# ML estimates (not first-principles results)

C2H8Br2CuN4 [C2/c]
functional: ML-r2SCAN+rVV10
second-order elastic constant C<sub>13</sub>: 11 GPa

CaMg2Cu9 [P63/mmc]
functional: ML-r²SCAN
second-order elastic constant C<sub>13</sub>: 68 GPa

CoNi<sub>6</sub>Y<sub>2</sub>B [R-3m]
functional: ML-r²SCAN
second-order elastic constant C<sub>13</sub>: 104 GPa

PtSn<sub>6</sub>Zn<sub>6</sub>Ca<sub>5</sub>Ba<sub>6</sub> [I-4m2]
functional: ML-r²SCAN
second-order elastic constant C<sub>13</sub>: 21 GPa